the orthorhombic Hg<sub>3</sub>SSe<sub>2</sub> (110) surface [Cmc2<sub>1</sub>] was studied in ML-r2SCAN+rVV10, where its work function Φ equals 5.3 eV. Within ML-hybrid DFT (HSE06), monoclinic Ga<sub>2</sub>S<sub>2</sub>Se [P2<sub>1</sub>/c] is found to have an electronic part of the relative permittivity (ε<sub>el</sub>) of 5.4.